Predictions of a model fitted to DFT (not first-principles results):

Calculations on Nb at the Zr position in ZrTeSe₂ (space group Pnma) with ML-HSE06 (remark: further charges may be stable) yield an E(+1/0) - E_VBM of 0.35 eV. Calculations on Al on Zn's site in ZnV2O6 (space group Pbcn) with ML-r2SCAN with HSE06 band edges (remark: further charges may be stable) yield an E(+1/0) - E_VBM of 2.77 eV. Calculations on Ba at the K position in β-potassium bismuth sulfide with ML-HSE06 (remark: further charges may be stable) yield an E(+1/0) - E_VBM of 2.14 eV. With ML-DD-RSH-CAM, we obtain for Al at the Ge position in germanium(IV) nitride (space group P31c) (remark: further charges may be stable) an E(+1/0) - E_VBM of 0.37 eV.